ML-r²SCAN gives a-Ta–Ti–Bi–La–O (14.6 at.% Ta, 8.4 at.% Ti, 6.2 at.% Bi, 3.2 at.% La and 67.5 at.% O) (remark: a learned potential made the glass) a static dielectric constant of 24. ML-r²SCAN gives a-Al–Sc–O–N (24.6 at.% Al, 20.1 at.% Sc, 32.1 at.% O and 23.2 at.% N) (remark: a learned potential made the glass) a static dielectric constant of 15. ML-r²SCAN gives a-Si–Al–B–Mg–O (21.9 at.% Si, 7.9 at.% Al, 4.7 at.% B, 1.4 at.% Mg and 64.1 at.% O) (remark: a learned potential made the glass) a static dielectric constant of 4.5. ML-r²SCAN predicts that amorphous Si53Ge47 oxide (remark: a learned potential made the glass) has a static dielectric constant of 4.5.